Estimated by a model fitted to DFT

{"compound": "4H-SiC", "system": "F at a site normally held by Si as a nearest neighbour of one Pt atom in place of a host C atom", "method": "ML-estimated HSE06", "remark": "shallow levels aren't counted", "depth of the 0/-1 level below the CBM [eV]": 1.17}
{"compound": "m-HfO2", "system": "Mn on the Hf site next to an O vacancy", "method": "ML-HSE06", "remark": "shallow levels aren't counted", "E_C − ε(+1/0) [eV]": 3.5}
{"compound": "θ-Al2O3", "space_group": "C2/m", "system": "P on O's site next to a vacancy of Al", "method": "ML-predicted HSE06", "remark": "shallow levels aren't counted", "transition level below conduction band (+3/+2) [eV]": 5.13}
{"compound": "HfZrO4", "space_group": "Pc", "system": "C-on-O substitution directly beside N at an interstitial site, an ordered alloy", "method": "estimated HSE06", "remark": "shallow levels aren't counted", "charge transition level (+7/+5) below the conduction band minimum [eV]": 4.47}